Surrogate-model predictions

When a nearest-neighbor pair of a Ni_i interstitial and a K atom at an interstitial site in diamond cubic Si [Fd-3m] is calculated with surrogate HSE06, the binding energy (positive if they attract) (K_i(+1) + Ni_i(0) → K_i–Ni_i(+1)) is 0.04 eV.
When a nearest-neighbor pair of La at a Ga site and As at a Ga site in wurtzite GaN is calculated with ML-estimated HSE06, the binding energy, neutral complex from neutral partners is 0.47 eV.
When the Ba_Al-Ti_Al pair in α-Al2O3 is calculated with ML-estimated HSE06, the reaction energy gain for Ba_Al(-1) + Ti_Al(0) → Ba_Al–Ti_Al(-1) is 0.25 eV.
We ran estimated HSE06 on Cd on Zn's site next to S on O's site in wurtzite ZnO [P63mc] and found that its binding energy with the Fermi level at the conduction band's bottom is -0.04 eV.
When a single Mg atom replacing Hf directly beside Na at a site normally held by Hf in Hf0.5Zr0.5O2 in hafnia's polar orthorhombic form, with Hf and Zr in alternate (001) planes is calculated with ML-predicted HSE06, the binding energy associated with Mg_Hf(0) + Na_Hf(0) → Mg_Hf–Na_Hf(0) is 1.47 eV.
We ran estimated HSE06 on C on the Si sublattice paired with B occupying one Si site at nearest-neighbour distance in β-Si3N4 and found that its reaction energy gain for B_Si(-1) + C_Si(-2) → B_Si–C_Si(-3) is -0.6 eV.
When interstitial Zr immediately neighbouring the Ge_Zr substitutional defect in monoclinic ZrO2 is calculated with ML-HSE06, the binding energy for E_F pinned at the host's own trapped hole's level is 0.54 eV.
When Ta occupying one Hf site directly beside Sc at a site normally held by Hf in monoclinic HfO2 [P21/c] is calculated with ML-HSE06, the binding energy associated with Sc_Hf(-1) + Ta_Hf(0) → Sc_Hf–Ta_Hf(-1) is 0.06 eV.